Machine-learning estimates, not calculations

Within ML-estimated r2SCAN+rVV10, Pmmn Cu3Al(021) on P4/nmm SrHCl(001) (remark: this method failed a lab check: work of separation) is found to have a work per unit area to separate the interface into two free surfaces of 0.4 J m⁻².
Within ML-estimated r2SCAN+rVV10, I41/amd YSi2(001) on I-4 Ni3P(100) is found to have a work per unit area to separate the interface into two free surfaces of 3.2 J m⁻².